ML-r2SCAN gives monoclinic Ag₄AlMg [C2/m] an optical absorption per unit volume of a small spherical particle in water between 700 and 1350 nm of 2.0 μm²/μm³. ML-r2SCAN+rVV10 predicts that rhombohedral S₈TaTi₃ [R3̄m] has an optical absorption per unit volume of a small spherical particle in water between 700 and 1350 nm of 4.6 μm²/μm³. ML-r2SCAN predicts that rhombohedral Ga₄HoO [R3̄m] has an optical absorption per unit volume of a small spherical particle in water between 700 and 1350 nm of 3.2 μm²/μm³. ML-r2SCAN gives trigonal Cu₂GeIn₂Mo₃ [P3m1] an optical absorption per unit volume of a small spherical particle in water between 700 and 1350 nm of 3.9 μm²/μm³. ML-r2SCAN predicts that tetragonal CaPdSe₅ [I4̄m2] has an optical absorption per unit volume of a small spherical particle in water between 700 and 1350 nm of 5.9 μm²/μm³. ML-r2SCAN predicts that Sr6PdGa [I4/mmm] has an optical absorption per unit volume of a small spherical particle in water between 700 and 1350 nm of 7.0 μm²/μm³. ML-r2SCAN gives monoclinic Ca₅Ge₅Pd₂ [C2/m] an optical absorption per unit volume of a small spherical particle in water between 700 and 1350 nm of 7.7 μm²/μm³. ML-r2SCAN gives tetragonal Sc₃TiZn₄ [P4/mmm] an optical absorption per unit volume of a small spherical particle in water between 700 and 1350 nm of 5.7 μm²/μm³. ML-r2SCAN gives tetragonal BaMg₉Zn₂ [I4₁/amd] an optical absorption per unit volume of a small spherical particle in water between 700 and 1350 nm of 2.6 μm²/μm³. ML-r2SCAN gives cubic AgCoZn [Fm3̄m] an optical absorption per unit volume of a small spherical particle in water between 700 and 1350 nm of 4.3 μm²/μm³. ML-r2SCAN predicts that rhombohedral CuGa₅LaPt [R3c] has an optical absorption per unit volume of a small spherical particle in water between 700 and 1350 nm of 4.0 μm²/μm³. ML-r2SCAN gives trigonal CuPdSb₂Si₃Zn₃ [P3̄m1] an optical absorption per unit volume of a small spherical particle in water between 700 and 1350 nm of 4.6 μm²/μm³.